| Crystal | Space group | Functional | ωp,max [eV] |
|---|---|---|---|
| Ca5Au4Hf | P4/mmm | ML-r2SCAN meta-GGA | 5.05 |
| tetragonal NiPt2Ir3 | P4/mmm, #123 | ML-r2SCAN meta-GGA | 7.18 |
| trigonal Ti3SiO2 | P-31m, #162 | ML-r2SCAN meta-GGA | 3.24 |
| hexagonal Ca2YMg6 | P6/mmm, #191 | ML-r2SCAN meta-GGA | 5.15 |